Estimated by a model fitted to DFT

formula & method & separation work [J m⁻²] \\
\hline
cubic KZnF3(100)/tetragonal CuPN2(101) junction & ML-predicted r2SCAN+rVV10 & 0.99 \\
Cmcm ScGe(001) on P6/mmm LaZn5(11-21) & ML-predicted r2SCAN+rVV10 & 1.97 \\
orthorhombic WP2(010)/cubic TiC(100) junction & ML-predicted r2SCAN+rVV10 & 1.8 \\
Cmcm HfGe2(001) on R-3c Ti2O3(01-12) & ML-predicted r2SCAN+rVV10 & 1.67 \\